Estimated by a model fitted to DFT

When Ga migration by the interstitial mechanism in GeO2 in P42/mnm (rutile, charge +1) is calculated with ML-predicted HSE06, the migration barrier is 0.59 eV. When gold hopping between interstitial positions in GaP (gallium phosphide) (q = +1) is calculated with surrogate HSE06, the migration barrier is 0.51 eV. We ran surrogate HSE06 on Sr on Al's site next to interstitial Cl in theta-Al2O3 in C2/m (remark: shallow levels aren't counted) and found that its trap level Et − Ev (+1/0) is 0.96 eV. We ran estimated HSE06 on the complex formed by an oxygen-for-nitrogen substitution and a lanthanum-for-gallium substitution (ON–LaGa) in GaN (gallium nitride) and found that its complex binding energy (La_Ga× + O_N• ⇌ (La_Ga–O_N)•, positive if bound) is 0.56 eV. We ran ML-predicted HSE06 on the complex formed by interstitial copper and an arsenic-for-silicon substitution (Cuᵢ–As_Si) in zinc blende SiGe in F4̄3m (modeled as an ordered alloy) and found that its complex binding energy (As_Si• + Cuᵢ′ ⇌ (As_Si–Cuᵢ)×, positive if bound) is 0.55 eV. When molybdenum hopping between interstitial positions in 4H-silicon carbide (q = +2) is calculated with ML-r2SCAN, the migration barrier is 3.05 eV. When tungsten hopping between interstitial positions in monoclinic zirconia (q = +4) is calculated with ML-r2SCAN, the migration barrier is 2.48 eV. When vacancy-assisted diffusion of substitutional tantalum on gallium sites in β-gallium oxide (q = -1) is calculated with estimated HSE06, the migration barrier is 2.74 eV. When the complex formed by interstitial manganese and a zinc substitutional (Mnᵢ–Zn_C) in cubic C (carbon) in Fd3̄m is calculated with ML-estimated HSE06, the complex binding energy (Zn_C′ + Mnᵢ•• ⇌ (Zn_C–Mnᵢ)•, positive if bound) is 4.88 eV. When the complex formed by interstitial sodium and interstitial carbon (Naᵢ–Cᵢ) in Si (silicon) is calculated with ML-estimated HSE06 (remark: shallow levels aren't counted), the trap depth Ec − Et (0/−1) is 0.05 eV. We ran ML-HSE06 on the complex formed by interstitial nitrogen and a bismuth substitutional (Nᵢ–Bi_Ge) in Ge (germanium) (remark: shallow levels aren't counted) and found that its trap level Et − Ev (+1/0) is 0.15 eV. We ran surrogate r2SCAN on vacancy-assisted diffusion of substitutional germanium on beryllium sites in wurtzite beryllium oxide (q = 0) and found that its migration barrier is 2.28 eV.